# Surrogate-model predictions for materials that may not exist (not first-principles results)

formula	symmetry	system	method	result
SeSi3Te5	P2_1/c, No. 14	-	ML-r2SCAN+rVV10	mean lattice thermal conductivity with one isotope of each element at 300 K by the Boltzmann equation in r2SCAN 0.8 W/(m K)
Ni2Sb2ScY	Pm, No. 6	at 300 K	ML-DFT-r2SCAN	isotopically pure lattice thermal conductivity 8 W/(m K)